| Formula | Space group | System | Theory | Remark | Result |
|---|---|---|---|---|---|
| FeAl6Ge4S12 | I-43m | - | ML-r²SCAN | - | clamped-ion permittivity ε∞ computed with the r2SCAN functional 6.21 |
| Ta2Mo2O11 | R-3m | V_O | ML-HSE | further charges may be stable | ε(+/0) − Ev 3.64 eV |
| Ac3S4 (310) | I-43d | - | ML-r²SCAN | - | E_surf 0.64 J/m² |
| PtScPd (103) | Pnma | - | ML-r²SCAN | - | WF 4.07 eV |
| 1L Sb2Te3 on a ZrSiTe electrode | - | - | ML-r2SCAN+rVV10 | - | unrelaxed work of adhesion 0.28 J/m² |
| iridium | Fm-3m | dilute Hf impurity | ML-r²SCAN | - | E_sol relative to the pure solute element -2.50 eV |
| RbLaO2 | R-3m | - | ML-r2SCAN+rVV10 | without LO-TO splitting | highest phonon wavenumber at q = 0 (without LO–TO splitting) 427 cm⁻¹ |
| Co13Ga9 | C2/m | - | ML-r²SCAN | - | enthalpy of formation -0.13 eV per atom |
| strontium tetraborate (010) | Pmn2_1 | - | ML-r²SCAN | - | IP 6.21 eV |
| BaAg7Sn6Ge7Ru18 | Fm-3m | - | ML-PBEsol+SOC | - | bulk resistivity at room temperature 44.5 μΩ·cm |
| NaO(10-10)/CsH(100) junction | - | - | ML-r2SCAN+rVV10 | this method failed a lab check | work of separation (WoS) 0.73 J/m² |
| SrCa2SnTe4 (101) | Fmm2 | - | ML-r²SCAN | - | IP 4.54 eV |